Estimates for ideal, clean interfaces

{"formula": "RuO₂(100)–Na(110) interface", "xc": "estimated r2SCAN+rVV10", "remark": "this method has passed no lab check, and failed one on pairs that react", "work of separation [J/m²]": 2.02}